Machine-learning estimates, not calculations

compound, space group, case, method, remark, result
monoclinic HfO2, P21/c, K on Hf's site next to Zr on Hf's site, estimated HSE06, shallow levels aren't counted, transition level below conduction band (0/-1) 4.65 eV
theta-Al2O3, -, nearest-neighbor pair of Cl on the O site and Ba on the Al site, ML-predicted HSE06, shallow levels aren't counted, ε(+2/+1) referenced to the valence band edge 0.71 eV
4H-SiC, -, Pd on the Si site paired with a Li interstitial, ML-HSE06, -, energy gain upon Pd_Si(0) + Li_i(+1) → Pd_Si–Li_i(+1) 0.51 eV